These calculated values have been blurred a little, so none is exact

Calculations on Y substituting for Hf and C at a site normally held by O on neighbouring sites in monoclinic HfO2 with approximate HSE06 (remark: C_O–Y_Hf(+5) has rearranged away from the named sites; C_O–Y_Hf(+5) may not be converged) yield a ε(+5/+3) − E_V of 2.17 eV.
Calculations on a vacant nitrogen site beside manganese substituting for gallium in wurtzite GaN (P63mc) with approximate HSE06 yield a binding energy associated with Mn_Ga(-1) + v_N(0) → Mn_Ga–v_N(-1) of 0.96 eV.